Approximate values: calculated results with some random noise added.

In the approximate r2SCAN with HSE06 band edges description of a film of ErZn$_{12}$ on CdTe (110) (remark: this method failed its lab check; 4f levels left out), the p-SBH is about 0.21 eV.
Based on approximate HSE06, the partition energy in AlN relative to GaN for substitutional Mg on the Al or Ga site at the AlN/GaN(0001) heterointerface (at a coverage of 2.85 × 10¹⁴ atoms cm⁻²) is estimated at 0.2 eV.
For Fm-3m PbSe(100) on P42/mnm MgF2(100), we find the approximate r2SCAN+rVV10 with HSE06 band edges valence band offset of the film with respect to the substrate to be 6.7 eV.
As for the Ge/Si$_{0.25}$Ge$_{0.75}$(001) heterojunction with an interfacial Ge or Si atom replaced by N (at a coverage of 0.79 × 10¹⁴ atoms cm⁻²) (remark: another sort of site lies lower; the alloy is an ordered stand-in), the segregation energy from bulk Ge with approximate r2SCAN comes out at about -0.20 eV.
Estimated metastable donor level (+/0) above E$_v$ for sulfur replacing oxygen in β-Ga$_2$O$_3$ (approximate HSE06): 0.65 eV.
The table lists the approximate HSE06 E$_{seg}$ (relative to bulk GaAs) for B in place of Al or Ga at the interface of Al0.25Ga0.75As on GaAs(001) (1.56×10¹⁴ per cm²) as 0.0 eV.
Using approximate r2SCAN, we find that the migration barrier in all three dimensions for $\mathrm{B_{i}}$ diffusion in zinc-blende CdTe (F$\bar{4}$3m, q = +3) is 1.0 eV.
Approximate r2SCAN+rVV10 with HSE06 band edges predicts the conduction band offset of the top layer with respect to the bottom layer for the CaI$_2$/WSe$_2$ vdW heterojunction to be about 0.8 eV.
Approximate PBE0 puts the binding energy of the complex for $\mathrm{N_{O}}^{0}$ + $\mathrm{N_{O}}^{3+}$ ⇌ ($\mathrm{N_{O}}$–$\mathrm{N_{O}}$)$^{3+}$ (positive means attraction) for N on O's site next to N on O's site in rhombohedral LaAlO3 (R-3c) at 3.6 eV.
For Al on Si's site next to Au on Si's site in diamond cubic Si (Fd-3m), approximate HSE06 gives the double acceptor level (-/2-) below E$_c$ as -0.26 eV.
